Surrogate-model predictions

Task: estimate the ML-DFT-HSE06 result for the S–S complex (S_C–S_C) in 4H-SiC.
Answer: binding energy (E_F at the VBM, positive = bound) -1.84 eV